Output of a DFT surrogate for real and hypothetical materials (not first-principles results)

β-AlGaO3/β-In0.25Ga1.75O3 on β-Al0.25In0.25Ga1.5O3(010)
functional: an ML model of a dielectric-dependent hybrid + SOC
remark: this method failed a lab check
valence band offset Ev(β-AlGaO3) − Ev(β-In0.25Ga1.75O3): 0.04 eV

Be2ZnPo3 (Fdd2, No. 43)
functional: ML-HSE06
estimated energy band gap: 1.83 eV

monolayer ZrNCl on ZrSiSe
functional: ML-r²SCAN+rVV10 with HSE06 band edges
remark: this method failed a lab check
Schottky barrier to the conduction band: 0.37 eV

interface of Ga0.1875In0.8125As with InAs (substrate: InP(110))
functional: ML-HSE06 + SOC
remark: this method failed a lab check
valence band offset Ev(In0.8125Ga0.1875As) − Ev(InAs): -0.07 eV

MgPdTi2B (P4/mmm, No. 123)
functional: ML-r2SCAN
estimated energy band gap: 0.00 eV

amorphous Si59Al32Ti9 oxynitride with 17% N
functional: ML-r2SCAN
remark: a learned potential made the glass
estimated electronic gap counting tail states: 2.38 eV

F-doped Cu at 400 K
functional: ML-r2SCAN
ΔG_seg at grain boundaries: -1.01 eV

MnBCa3 (I4mm, No. 107)
functional: ML-r²SCAN+rVV10
free-carrier plasma frequency: 2.73 eV

Sc3ZrBi2 (P-4m2, No. 115)
functional: ML-r2SCAN
bulk modulus: 74 GPa

CrNaAsO6 (P4_2nm, No. 102)
functional: ML-r²SCAN+U and HSE06
ε(0): 18.0

Ca3Ir2Al2(100) surface (Pbcm, No. 57)
functional: ML-r2SCAN
surface energy σ: 0.95 J/m2

AlAg2Sn5Pd7 (Pmmm, No. 47)
functional: ML-r2SCAN
formation energy per atom: -0.40 eV/atom

CaHg2Te3 (Cmc2_1, No. 36)
functional: ML-r2SCAN
high-frequency dielectric constant ε∞ (r2SCAN): 8.0

amorphous SiO2 covered by MoNb
functional: ML-r2SCAN
remark: a learned potential made the glass; this method failed a lab check
gate electrode EWF: 3.93 eV

Cs3KTlSCl10 (P2_12_12_1, No. 19)
functional: ML-r²SCAN+U
conduction-band effective mass: 6.5 m₀

La15Ga3Fe15Bi2(10-11) surface (P3, No. 143)
functional: ML-RPBE
hydrogen adsorption energy calculated with the RPBE functional: -0.65 eV

amorphous Zn50In28Ga22 oxide
functional: ML-r²SCAN+rVV10
remark: a learned potential made the glass
material density: 5.91 g/cm³

CaPdF6(11-20)/tetragonal GeO2(101)
functional: ML-r²SCAN+rVV10 with HSE06 band edges
valence band offset Ev(CaPdF6) − Ev(GeO2): -2.03 eV

silicon titanium oxide glass (Ti/(Si+Ti) = 0.08)
functional: an ML model of a learned potential
mass density ρm: 2.20 g/cm³

film of PdSi(011) on Sr2Si(001)
functional: ML-r²SCAN+rVV10 with HSE06 band edges
remark: this method failed a lab check
Schottky barrier to the conduction band: 0.43 eV

RbGa3F8 (P-1, No. 2)
functional: ML-DD-RSH-CAM
estimated energy band gap: 7.86 eV

Li2PtO2(001) surface (Immm, No. 71), from the bulk band edges
functional: ML-r2SCAN
ionisation energy: 3.40 eV

ScGeSe (P4/nmm, No. 129)
functional: ML-r2SCAN
formation energy per atom: -1.17 eV/atom

Cs5BrF4 (C2/m)
functional: ML-r²SCAN+rVV10
formation energy per atom: -2.74 eV/atom

SrCaSb2O4N2 (P2_1, No. 4)
functional: ML-HSE06
ion-clamped dielectric constant: 4.12

La2Rh4P3 (P-62m, No. 189)
functional: ML-r2SCAN
free-carrier plasma frequency: 2.44 eV

interface of Zn0.25Si0.75 with Si0.6875Ge0.1875Sn0.125 (substrate: Si0.25Ge0.75(110))
functional: ML-HSE06 + SOC
remark: this method failed a lab check
valence band offset Ev(Si0.75Zn0.25) − Ev(Si0.6875Ge0.1875Sn0.125): -0.24 eV

amorphous Hf50Co50 oxide
functional: ML-r²SCAN with HSE06's shift
remark: a learned potential made the glass; this method failed a lab check
estimated Eg (Tauc): 4.08 eV

Re(0001) in contact with rutile-structured SnO2(110)
functional: ML-r²SCAN+rVV10 with HSE06 band edges
Schottky barrier to the conduction band: -0.14 eV

PbBaOx glass (Pb:Ba = 61:39)
functional: ML-r²SCAN with HSE06's shift
remark: a learned potential made the glass; this method failed a lab check
estimated Eg (Tauc): 2.49 eV

K2ZnMo2O8 (P-4)
functional: ML-r2SCAN
ε(0): 6.33

Ho3As2 (C2/c, No. 15)
functional: ML-r²SCAN+rVV10
formation energy per atom: -1.40 eV/atom